ML-r2SCAN with HSE06 band edges predicts that 3C-SiC(100) with an YIn₃ overlayer (remark: this method failed a lab check) has a φBn of 0.4 eV.